{"formula": "hexagonal Cr2Te3O9", "sg": "P6_3/m", "case": "tellurium–chromium anti-site defect pair, charge: 0", "xc": "ML-r2SCAN", "energy to exchange two nearby atoms [eV]": 2.96}
{"formula": "trigonal yttrium indium tin chloride (YInSnCl6)", "sg": "P312", "xc": "ML-r2SCAN and r2SCAN+rVV10", "electronic permittivity": 3.56}
{"formula": "Ba3Ti2O7", "sg": "Fmm2", "case": "(100) surface, from the bulk band edges", "xc": "ML-r2SCAN", "ionization energy [eV]": 3.37}
{"formula": "rhombohedral lithium yttrium sulfide (LiYS2)", "sg": "R-3m", "xc": "ML-r2SCANh", "formation energy [eV per atom]": -2.16}